Estimates for ideal, clean interfaces

formula  method  remark  work of separation [J/m²]
I41/amd TiO2(101) on R-3c LaAlO3(10-14)  surrogate r2SCAN+rVV10  -  1.5
P42/mnm Ti2N(110) on Pm-3m LaCd(110)  surrogate r2SCAN+rVV10  -  2.1
cubic zinc sulfide (110) on TbNiSb (100)  surrogate r2SCAN+rVV10  -  1
titanium (0001) on SrZn$_{2}$P$_{2}$ (0001)  surrogate r2SCAN+rVV10  this method failed a lab check: work of separation  2.6